# Values estimated by a neural network for materials that may not exist

Within ML-r2SCAN meta-GGA, ordered SrAl1.5Ga0.5 (Cm, #8) is found to have a plasma frequency ω_p of 2.7 eV.
Within ML-r2SCAN meta-GGA, Ta11V4 (P42/mnm) is found to have a plasma frequency ω_p of 1.8 eV.
Within ML-r2SCAN meta-GGA, PrIn2Sn (P4/mmm, #123) is found to have a plasma frequency ω_p of 6.4 eV.
Rh17Ge22 (P-3) was studied in ML-r2SCAN meta-GGA, where its plasma frequency ω_p equals 2.3 eV.
Nb2Ir (P4/nmm, #129) was studied in ML-r2SCAN meta-GGA, where its plasma frequency ω_p equals 5.2 eV.
Within ML-r2SCAN meta-GGA, TbCuSb2 (P4/nmm) is found to have a plasma frequency ω_p of 5.0 eV.
Within ML-r2SCAN meta-GGA, Cs2GeSiPd2 (Amm2, #38) is found to have a r2SCAN plasma frequency of 2.5 eV.
Within ML-r2SCAN meta-GGA, SrBaPt2Ga2 (P-3m1, #164) is found to have a plasma frequency ω_p of 4.8 eV.